# Values estimated by a neural network (not first-principles results)

Y<sub>6</sub>GeSe<sub>3</sub> (P2<sub>1</sub>/m) / ML-r2SCAN / formation energy -1.40 eV per atom